Surrogate-model predictions

Task: estimate the surrogate HSE06 hybrid DFT result for sulfur on the carbon site paired with lanthanum on the silicon site in 4H-silicon carbide.
Answer: pair binding energy for (La(Si)-S(C))⁺¹ from La(Si)⁻¹ + S(C)⁺² (> 0 is attractive) 1.47 eV

Task: estimate the ML-estimated HSE06 hybrid DFT result for titanium on the zinc site paired with aluminum on the zinc site in wurtzite zinc oxide.
Answer: pair binding energy for (Al(Zn)-Ti(Zn))⁺² from Al(Zn)⁺¹ + Ti(Zn)⁺¹ (> 0 is attractive) -0.54 eV

Q: What does ML-estimated HSE06 hybrid DFT give for Ca on Ge's site next to Si on Ge's site in diamond-cubic Ge (Fd-3m)?
A: The pair binding energy for (Ca(Ge)-Si(Ge))⁻² from Ca(Ge)⁻² + Si(Ge)⁰ (> 0 is attractive) is -0.02 eV.

Q: What does ML-estimated HSE06 hybrid DFT give for a gallium self-interstitial paired with a gallium self-interstitial in wurtzite gallium nitride?
A: The pair binding energy for (Ga(i)-Ga(i))⁰ from Ga(i)⁺¹ + Ga(i)⁺¹ + 2 e⁻ (> 0 is attractive) is 1.37 eV.

Q: What does surrogate HSE06 hybrid DFT give for Ag on Al's site next to As on N's site in wurtzite AlN (P63mc)?
A: The pair binding energy for (Ag(Al)-As(N))⁺² from Ag(Al)⁰ + As(N)⁺² (> 0 is attractive) is 3.32 eV.

Q: What does ML-estimated HSE06 hybrid DFT give for an interstitial copper atom paired with silicon on the gallium site in beta-gallium(III) oxide (C2/m, no. 12)?
A: The pair binding energy for (Si(Ga)-Cu(i))⁺² from Si(Ga)⁺¹ + Cu(i)⁺¹ (> 0 is attractive) is -0.27 eV.

Q: What does surrogate HSE06 hybrid DFT give for Ba on Ge's site next to interstitial C in rutile GeO2 (P42/mnm)?
A: The pair binding energy for (Ba(Ge)-C(i))⁺² from Ba(Ge)⁰ + C(i)⁺² (> 0 is attractive) is 3.59 eV.

Q: What does estimated HSE06 hybrid DFT give for an interstitial fluorine atom paired with silver on a lattice site in diamond cubic silicon (Fd-3m, no. 227)?
A: The pair binding energy for EF at the CBM (> 0 is attractive) is 0.71 eV.

Q: What does ML-predicted HSE06 hybrid DFT give for a silicon-on-nitrogen antisite defect paired with iodine on the nitrogen site in beta-silicon nitride?
A: The pair binding energy for neutral defects (> 0 is attractive) is 1.83 eV.

Task: estimate the ML-HSE06 hybrid DFT result for Br on Te's site next to a vacancy of Te in ZnTe (F-43m).
Answer: pair binding energy for neutral defects (> 0 is attractive) 0.36 eV

Q: What does ML-HSE06 hybrid DFT give for an interstitial vanadium atom paired with an interstitial nitrogen atom in monoclinic hafnia?
A: The pair binding energy for neutral defects (> 0 is attractive) is 3.39 eV.

Q: What does ML-predicted HSE06 hybrid DFT give for phosphorus on the oxygen site paired with gallium on the zirconium site in HZO (HfZrO4) (Pc, no. 7) (ordered alloy)?
A: The pair binding energy for (Ga(Zr)-P(O))⁺² from Ga(Zr)⁻¹ + P(O)⁺³ (> 0 is attractive) is 2.29 eV.